Properties predicted by machine learning for known or invented materials (not calculations).

ML-DFT (r2SCAN) predicts that orthorhombic BiPaV2O8 in Pmna has a formation enthalpy of -2.70 eV atom⁻¹.

ML-r2SCAN+rVV10 gives Nb2Tl4Sn2Te2O15 in P-6m2 a formation enthalpy of -1.71 eV atom⁻¹.